Surrogate-model predictions

## polar orthorhombic HfO2, nearest-neighbor pair of Na at a Hf site and a N_O substitution
estimated HSE06 results
complex binding energy, N_O(+3) + Na_Hf(-3) → N_O–Na_Hf(0): 2.81 eV